Neural-network predictions for materials that may not exist:

compound & method & remark & ρ [g/cm3] \\
\hline
melt-quenched amorphous W0.62Ta0.13B0.25 & ML-r2SCAN meta-GGA & a learned potential made the glass & 16.54 \\
glassy LaAlSiOxNy (La:Al:Si = 35:34:31, O:N = 86:14) & ML-r²SCAN+rVV10 & a learned potential made the glass & 4.33 \\
amorphous As47Nb18Te24Se11 & ML-r²SCAN+rVV10 & a learned potential made the glass & 5.30 \\
amorphous Si23Te58Se19 & ML-r²SCAN+rVV10 & a learned potential made the glass & 4.50 \\
amorphous Y84La8Zr8 oxide & ML-r²SCAN+rVV10 & a learned potential made the glass & 5.22 \\
glassy Co0.55B0.27P0.18 & ML-r2SCAN meta-GGA & a learned potential made the glass & 7.15 \\
amorphous Sn60In27Si13 oxide & ML-r²SCAN+rVV10 & a learned potential made the glass & 6.14 \\
glassy ZrSiOxNy (Zr:Si = 75:25, O:N = 81:19) & ML-r²SCAN+rVV10 & a learned potential made the glass & 4.84 \\
glassy Si0.79Na0.11Zr0.1O1.835 & ML-r²SCAN+rVV10 & a learned potential made the glass & 2.51 \\
glassy Al0.13Sb0.01Te0.5Se0.36 & ML-r²SCAN+rVV10 & a learned potential made the glass & 5.02 \\
glassy Ge0.31As0.3P0.39 & ML-r²SCAN+rVV10 & a learned potential made the glass & 4.13 \\
glassy Si0.6Te0.4 & ML-r²SCAN+rVV10 & a learned potential made the glass & 3.85 \\
amorphous Ti63Ta37 oxide & ML-r²SCAN+rVV10 & a learned potential made the glass & 5.61 \\
glassy Ge0.19Si0.08As0.18Te0.55 & ML-r²SCAN+rVV10 & a learned potential made the glass & 5.08 \\
glassy Ge0.58As0.11Se0.31 & ML-r²SCAN+rVV10 & a learned potential made the glass & 4.93 \\
amorphous Hf40Te36Se24 & ML-r²SCAN+rVV10 & a learned potential made the glass & 8.57 \\
melt-quenched amorphous Mg0.73Sc0.15Fe0.12 & ML-r2SCAN meta-GGA & a learned potential made the glass & 2.47 \\
amorphous Fe55Ir28Zr17 & ML-r2SCAN meta-GGA & a learned potential made the glass & 10.97 \\
amorphous Sc86Ca7Ge7 oxide & ML-r²SCAN+rVV10 & a learned potential made the glass & 3.85 \\
glassy Co0.6Si0.31P0.09 & ML-r2SCAN meta-GGA & a learned potential made the glass & 7.09 \\
glassy Ta0.91Nb0.09O2.5 & ML-r²SCAN+rVV10 & a learned potential made the glass & 7.16 \\
glassy Ti0.65Sn0.29W0.06O2.06 & ML-r²SCAN+rVV10 & a learned potential made the glass & 4.98 \\
glassy Ta0.55Bi0.18Ti0.17Ba0.1O2.085 & ML-r²SCAN+rVV10 & a learned potential made the glass & 7.20 \\
glassy Ta0.59La0.31Hf0.1O2.14 & ML-r²SCAN+rVV10 & a learned potential made the glass & 7.57 \\
glassy Sn0.21In0.07Ge0.11Te0.61 & ML-r²SCAN+rVV10 & a learned potential made the glass & 5.83 \\
melt-quenched amorphous Fe0.7Sc0.13B0.17 & ML-r2SCAN meta-GGA & a learned potential made the glass & 6.42 \\
amorphous Hf95Ti5 oxynitride with 77% N & ML-r²SCAN+rVV10 & a learned potential made the glass & 10.08 \\
amorphous Zn56P44 oxide & ML-r²SCAN+rVV10 & a learned potential made the glass & 3.85 \\
melt-quenched amorphous Fe0.63Co0.24B0.13 & ML-r2SCAN meta-GGA & a learned potential made the glass & 7.73 \\
melt-quenched amorphous Ti0.7Zr0.3 & ML-r2SCAN meta-GGA & a learned potential made the glass & 5.29 \\
amorphous Y69Ta31 oxide & ML-r²SCAN+rVV10 & a learned potential made the glass & 6.37 \\
amorphous Al74B26 oxynitride with 7% N & ML-r²SCAN+rVV10 & a learned potential made the glass & 2.89 \\